CrFe6Ir (P4/mmm) by ML-r2SCAN -> stiffness coefficient c33 265 GPa
Ca6PtGe5 (Cmmm) by ML-r2SCAN -> stiffness coefficient c33 97 GPa
Y8Sn3Te4Se (R-3m) by ML-r2SCAN+rVV10 -> stiffness coefficient c33 100 GPa
Y2Pd4AlSn (Cmm2) by ML-r2SCAN -> stiffness coefficient c33 157 GPa
Zr2Be2Si (Cmmm) by ML-r2SCAN -> stiffness coefficient c33 207 GPa
CrFe3CoMoPt8 (P-6) by ML-r2SCAN -> stiffness coefficient c33 354 GPa
Nb2Cr2Sb5Pt5W2 (Amm2) by ML-r2SCAN -> stiffness coefficient c33 234 GPa
Sc5Pt4Ba (P4/mmm) by ML-r2SCAN -> stiffness coefficient c33 113 GPa
KPd2 (Pnma) by ML-r2SCAN -> stiffness coefficient c33 93 GPa
CoRh2Be (P4/mmm) by ML-r2SCAN -> stiffness coefficient c33 309 GPa
YIn8 (I4/mmm) by ML-r2SCAN -> stiffness coefficient c33 56 GPa
Ba2PaGa3O7 (P4/mmm) by ML-r2SCAN -> stiffness coefficient c33 197 GPa
CaMgSiO4 (Cmcm) by ML-r2SCAN -> stiffness coefficient c33 305 GPa
LaAuInSi2 (I4mm) by ML-r2SCAN -> stiffness coefficient c33 139 GPa
Co5Mg2 (C2/m) by ML-r2SCAN -> stiffness coefficient c33 210 GPa
Pd5Rh4Ti4 (I4/m) by ML-r2SCAN -> stiffness coefficient c33 268 GPa
Ti3Nb6Ga2Ag4 (P3m1) by ML-r2SCAN -> stiffness coefficient c33 224 GPa
Hf4Mo3 (I4/mmm) by ML-r2SCAN -> stiffness coefficient c33 232 GPa
La6Cu2Ga (Fmmm) by ML-r2SCAN -> stiffness coefficient c33 59 GPa
MnNiPtAl (I-4m2) by ML-r2SCAN -> stiffness coefficient c33 227 GPa
Ni8TePt3 (P31m) by ML-r2SCAN -> stiffness coefficient c33 227 GPa
C12H8CoCuAs8O4 (C2/c) by ML-r2SCAN+rVV10 -> stiffness coefficient c33 32 GPa
TaB (Immm) by ML-r2SCAN -> stiffness coefficient c33 580 GPa
ZrTa2C2 (Immm) by ML-r2SCAN -> stiffness coefficient c33 402 GPa
Sr3PtBi2 (I4/mmm) by ML-r2SCAN+rVV10 -> stiffness coefficient c33 84 GPa
La7Ni2Ag (P4/mbm) by ML-r2SCAN -> stiffness coefficient c33 53 GPa
HoMnPS (P-1) by ML-r2SCAN+rVV10 -> stiffness coefficient c33 113 GPa
ordered YScSi0.5Sn0.5S (R-3m) by ML-r2SCAN -> stiffness coefficient c33 134 GPa
ZnMnSb2 (P4mm) by ML-r2SCAN -> stiffness coefficient c33 72 GPa
LaLiGe3 (I4mm) by ML-r2SCAN -> stiffness coefficient c33 101 GPa
MgNi6O15 (P4/mmm) by ML-r2SCAN+U -> stiffness coefficient c33 145 GPa
Bi6SO12 (P-1) by ML-r2SCAN -> stiffness coefficient c33 100 GPa